Learned estimates of DFT results for materials that may not exist (not calculations):

Calculations on PbUO5 in P63/mmc with ML-r2SCAN shifted to the HSE06 gap yield a Δn at 589 nm of 0.09.
With ML-r2SCAN+rVV10 shifted to the HSE06 gap, we obtain for zinc indate (ZnIn₂O₄) in I4̄2m a Δn at 589 nm of 0.023.
With ML-r2SCAN+rVV10 shifted to the HSE06 gap, we obtain for (ClO₂)BiTe₆ in P2/c a Δn at 589 nm of 1.3.
Calculations on ordered Rb₁.₅Na₀.₅S in R3̄c with ML-r2SCAN+rVV10 shifted to the HSE06 gap yield a Δn at 589 nm of 0.013.
With ML-r2SCAN+U shifted to the HSE06 gap, we obtain for F₃NbCd₃O₈ in C2/m a Δn at 589 nm of 0.14.
Calculations on Li2TlV2CrF13 in P-1 with ML-r2SCAN+U shifted to the HSE06 gap yield a Δn at 589 nm of 0.04.
With ML-r2SCAN+rVV10 shifted to the HSE06 gap, we obtain for Mn₁₁H₁₂ClNO₄ in P1̄ a Δn at 589 nm of 0.14.
Calculations on La₂Be₃Ga₄Cu₆Si₃S₆ in C2/c with ML-r2SCAN shifted to the HSE06 gap yield a Δn at 589 nm of 0.4.
With ML-r2SCAN+rVV10 shifted to the HSE06 gap, we obtain for NLi4VO3 in Pbcm a Δn at 589 nm of 0.07.
With ML-r2SCAN shifted to the HSE06 gap, we obtain for Na₃LaAs₂ in P3̄m1 a Δn at 589 nm of 0.22.
Calculations on SrSnB₂O₅ in C2 with ML-r2SCAN shifted to the HSE06 gap yield a Δn at 589 nm of 0.14.
Calculations on Be2Al6O11 in P21 with ML-r2SCAN shifted to the HSE06 gap yield a Δn at 589 nm of 0.009.
With ML-r2SCAN+U+rVV10 shifted to the HSE06 gap, we obtain for NaWOBr4 in C2/m a Δn at 589 nm of 0.9.
With ML-r2SCAN shifted to the HSE06 gap, we obtain for GaIrO₃ in P3̄1m a Δn at 589 nm of 0.18.
Calculations on MgPdMoO₆ in P4₂nm with ML-r2SCAN+U shifted to the HSE06 gap yield a Δn at 589 nm of 0.21.
With ML-r2SCAN+rVV10 shifted to the HSE06 gap, we obtain for ordered Hf₀.₅Ti₀.₅S₂ in P3̄m1 a Δn at 589 nm of 0.9.